According to ML-r²SCAN with HSE06's shift, amorphous 35.1P2O5·40.5HfO2·14.9SiO2·9.5MgO (remark: a learned potential made the glass; this method failed a lab check) has an estimated Tauc-plot optical bandgap of 6.51 eV.
According to ML-r²SCAN with HSE06's shift, amorphous 49B2O3·35P2O5·10Al2O3·6Li2O (remark: a learned potential made the glass; this method failed a lab check) has an estimated Tauc-plot optical bandgap of 7.73 eV.
At the ML-r²SCAN with HSE06's shift level, amorphous Si31Se69 (remark: a learned potential made the glass; this method failed a lab check) shows an estimated Tauc-plot optical bandgap of 2.50 eV.
At the ML-r²SCAN with HSE06's shift level, amorphous Y47Zr33Lu12Ta8 oxide (remark: a learned potential made the glass; this method failed a lab check) shows an estimated Tauc-plot optical bandgap of 5.13 eV.
According to ML-r²SCAN with HSE06's shift, amorphous 35.1Bi2O3·64.9SiO2 (remark: a learned potential made the glass; this method failed a lab check) has an estimated Tauc-plot optical bandgap of 4.02 eV.
At the ML-r²SCAN with HSE06's shift level, amorphous Si0.78Y0.22O0.756N0.756 (remark: a learned potential made the glass; this method failed a lab check) shows an estimated Tauc-plot optical bandgap of 4.71 eV.
According to ML-r²SCAN with HSE06's shift, amorphous 91.4HfO2·4.1SiO2·3GeO2·1.5Ta2O5 (remark: a learned potential made the glass; this method failed a lab check) has an estimated Tauc-plot optical bandgap of 5.34 eV.
At the ML-r²SCAN with HSE06's shift level, amorphous Ge35Si10Te44Se11 (remark: a learned potential made the glass; this method failed a lab check) shows an estimated Tauc-plot optical bandgap of 0.64 eV.
According to ML-r²SCAN with HSE06's shift, amorphous Si39As30S31 (remark: a learned potential made the glass; this method failed a lab check) has an estimated Tauc-plot optical bandgap of 1.79 eV.
According to ML-r²SCAN with HSE06's shift, amorphous 33.6Al2O3·60.1MgO·6.3Nb2O5 (remark: a learned potential made the glass; this method failed a lab check) has an estimated Tauc-plot optical bandgap of 4.72 eV.
At the ML-r²SCAN with HSE06's shift level, amorphous Sb26Te19Se55 (remark: a learned potential made the glass; this method failed a lab check) shows an estimated Tauc-plot optical bandgap of 0.94 eV.
According to ML-r²SCAN with HSE06's shift, amorphous Hf0.88Si0.09Zr0.03O0.918N0.721 (remark: a learned potential made the glass; this method failed a lab check) has an estimated Tauc-plot optical bandgap of 3.42 eV.
According to ML-r²SCAN with HSE06's shift, amorphous 46.9BaO·38.9SiO2·14.3Y2O3 (remark: a learned potential made the glass; this method failed a lab check) has an estimated Tauc-plot optical bandgap of 5.56 eV.
At the ML-r²SCAN with HSE06's shift level, amorphous 48.4HfO2·41.8SiO2·9.9B2O3 (remark: a learned potential made the glass; this method failed a lab check) shows an estimated Tauc-plot optical bandgap of 5.99 eV.
According to ML-r²SCAN with HSE06's shift, amorphous 45.1WO3·22P2O5·32.9SiO2 (remark: a learned potential made the glass; this method failed a lab check) has an estimated Tauc-plot optical bandgap of 4.22 eV.
According to ML-r²SCAN with HSE06's shift, amorphous B59P41 oxide (remark: a learned potential made the glass; this method failed a lab check) has an estimated Tauc-plot optical bandgap of 7.63 eV.
At the ML-r²SCAN with HSE06's shift level, amorphous Si0.41Y0.3Al0.29O0.45N0.836 (remark: a learned potential made the glass; this method failed a lab check) shows an estimated Tauc-plot optical bandgap of 4.17 eV.
At the ML-r²SCAN with HSE06's shift level, amorphous Si0.77La0.23O1.325N0.374 (remark: a learned potential made the glass; this method failed a lab check) shows an estimated Tauc-plot optical bandgap of 5.30 eV.
At the ML-r²SCAN with HSE06's shift level, amorphous (TiO2)0.63(SiO2)0.37 (remark: a learned potential made the glass; this method failed a lab check) shows an estimated Tauc-plot optical bandgap of 4.34 eV.
According to ML-r²SCAN with HSE06's shift, amorphous 66.3HfO2·21.1SiO2·5.3Ta2O5·7.4TiO2 (remark: a learned potential made the glass; this method failed a lab check) has an estimated Tauc-plot optical bandgap of 4.57 eV.
At the ML-r²SCAN with HSE06's shift level, amorphous As11Sb77Te12 (remark: a learned potential made the glass; this method failed a lab check) shows an estimated Tauc-plot optical bandgap of 0.27 eV.
According to ML-r²SCAN with HSE06's shift, amorphous Hf0.58Y0.35Al0.07O0.895N0.597 (remark: a learned potential made the glass; this method failed a lab check) has an estimated Tauc-plot optical bandgap of 3.49 eV.
At the ML-r²SCAN with HSE06's shift level, amorphous Sb45B13Se42 (remark: a learned potential made the glass; this method failed a lab check) shows an estimated Tauc-plot optical bandgap of 0.80 eV.
At the ML-r²SCAN with HSE06's shift level, amorphous As83W13Ga4 oxide (remark: a learned potential made the glass; this method failed a lab check) shows an estimated Tauc-plot optical bandgap of 4.17 eV.
According to ML-r²SCAN with HSE06's shift, amorphous Ge24As35Sb18Te23 (remark: a learned potential made the glass; this method failed a lab check) has an estimated Tauc-plot optical bandgap of 0.41 eV.
According to ML-r²SCAN with HSE06's shift, amorphous 81ZrO2·19Nb2O5 (remark: a learned potential made the glass; this method failed a lab check) has an estimated Tauc-plot optical bandgap of 4.38 eV.
At the ML-r²SCAN with HSE06's shift level, amorphous In21As30Se49 (remark: a learned potential made the glass; this method failed a lab check) shows an estimated Tauc-plot optical bandgap of 1.26 eV.
At the ML-r²SCAN with HSE06's shift level, amorphous Si0.82Zr0.12Mg0.06O1.094N0.564 (remark: a learned potential made the glass; this method failed a lab check) shows an estimated Tauc-plot optical bandgap of 4.12 eV.
At the ML-r²SCAN with HSE06's shift level, amorphous Al39Nb26As35 (remark: a learned potential made the glass; this method failed a lab check) shows an estimated Tauc-plot optical bandgap of 2.26 eV.
According to ML-r²SCAN with HSE06's shift, amorphous B0.64Si0.36O0.754N0.617 (remark: a learned potential made the glass; this method failed a lab check) has an estimated Tauc-plot optical bandgap of 4.99 eV.
At the ML-r²SCAN with HSE06's shift level, amorphous 62.3SiO2·28.4HfO2·9.3B2O3 (remark: a learned potential made the glass; this method failed a lab check) shows an estimated Tauc-plot optical bandgap of 6.32 eV.
According to ML-r²SCAN with HSE06's shift, amorphous Ge16Se60S24 (remark: a learned potential made the glass; this method failed a lab check) has an estimated Tauc-plot optical bandgap of 1.84 eV.